Estimates from a network trained on simulations (not first-principles results):

crystal	space group	case	functional	remark	result
HfSb–ZrO2 interface	-	-	ML-r2SCAN meta-GGA	a learned potential made the glass	unrelaxed interfacial separation energy per unit area 1.9 J/m²
tantalum-germanium-selenium glass (56 at.% Ta, 37 at.% Ge and 7 at.% Se)	-	-	ML-r²SCAN with HSE06's shift	a learned potential made the glass; this method failed a lab check	predicted E_Tauc 2.6 eV
double perovskite barium indium niobate	-	nitrogen replacing oxygen	ML-DD-RSH-CAM	further charges may be stable	acceptor ionization energy (0/1-) 2.6 eV
Sc6Pd2In	Immm	-	ML-r2SCAN meta-GGA	-	plasma frequency ωp 1.5 eV
Sn-Bi-Ge-O glass (cation ratio Sn:Bi:Ge = 53:34:13)	-	-	ML-r²SCAN+rVV10	a learned potential made the glass	mass density ρm 7.0 g/cm³
Fe3CoMn	Cm	-	ML-r2SCAN meta-GGA	-	shear modulus 77 GPa
BaLaSe2F	P1	-	ML-r²SCAN+rVV10	without LO-TO splitting	ω_max(Γ) 294 cm⁻¹
arsenic-tellurium-selenium glass (26 at.% As, 26 at.% Te and 48 at.% Se)	-	-	ML-r²SCAN+rVV10	a learned potential made the glass	energy of formation ΔEf 0.0 eV/atom
Li2Mg2In6Sn3Au3	F-43m	-	ML-r2SCAN meta-GGA	-	predicted bandgap energy 0.0 eV
Si23Al14.1O54N8.8 glass	-	-	ML-r2SCAN meta-GGA	a learned potential made the glass	per-atom formation energy -2.7 eV/atom
TlCrF4	C2/c	-	ML-r²SCAN+U	-	shear modulus 24 GPa
KAlF4(001)/Ag2SiS3(001) junction	-	-	ML-r²SCAN+rVV10 with HSE06 band edges	-	valence band step from Ag2SiS3 to KAlF4 -2.8 eV
Na4Hf3O7(O2)	P212121	-	ML-r2SCAN meta-GGA	-	predicted bandgap energy 4.1 eV
CsCaInBr6	P312	-	ML-r²SCAN+rVV10	-	effective mass of holes 9 m_e
BaLaPtGe2	C2/m	neutral Pt vacancy, Pt-rich	ML-r2SCAN meta-GGA	-	formation energy 2.2 eV
Y36.6Si7.5O28N28 glass	-	-	ML-r²SCAN with HSE06's shift	a learned potential made the glass; this method failed a lab check	predicted E_Tauc 3.3 eV